Surrogate-model predictions

cubic diamond (carbon), (Cr(i) + Mn(i)) complex
functional: ML-HSE06
remark: shallow levels aren't counted
(+1/0) charge transition level above the VBM: 3.71 eV

hexagonal gallium nitride, (As(N) + Hf(Ga)) complex
functional: ML-predicted HSE06
remark: shallow levels aren't counted
(+2/+1) charge transition level above the VBM: 0.04 eV

wurtzite aluminum nitride, (Zr(Al) + Cl(i)) complex
functional: ML-predicted HSE06
remark: shallow levels aren't counted
(−1/−2) charge transition level above the VBM: 5.49 eV

monoclinic zirconia in P2_1/c, #14, (Ba(Zr) + C(O)) complex
functional: surrogate HSE06
remark: shallow levels aren't counted
(+4/+2) charge transition level above the VBM: 2.75 eV

rhombohedral lanthanum aluminate, (Hf(Al) + W(Al)) complex
functional: estimated HSE06
remark: shallow levels aren't counted
(+2/+1) charge transition level above the VBM: 4.35 eV

4H-silicon carbide, (Nb(C) + O(C)) complex
functional: surrogate HSE06
remark: shallow levels aren't counted
(+3/+1) charge transition level above the VBM: 1.35 eV

cubic indium oxide, (C(O) + S(O)) complex
functional: ML-estimated HSE06
remark: shallow levels aren't counted
(+8/+6) charge transition level above the VBM: 0.38 eV

baddeleyite-type hafnium oxide, (In(Hf) + Ni(i)) complex
functional: surrogate HSE06
remark: shallow levels aren't counted
(−2/−3) charge transition level above the VBM: 5.51 eV